Properties predicted by machine learning for materials that may not exist.

At the ML-r²SCAN+rVV10 level, KRbSi5PdS12 (C2/m, monoclinic) shows an energy of formation of -0.90 eV/atom.
At the ML-r²SCAN with HSE06 band edges level, antisite As on the Mg sublattice in MgSiAs2 (I-42d, tetragonal) (remark: further charges may be stable) shows a transition level above valence band (0/-1) of 1.34 eV.
According to ML-HSE, melt-quenched amorphous 35.7Al2O3-60.1MgO-4.2Ta2O5 (mol%) (remark: a learned potential made the glass) has a predicted gap with tail states of 4.96 eV.
At the ML-r²SCAN+U level, YCoMnO5 (P21/c, monoclinic) shows a mean electron mass of 3.4 m_e.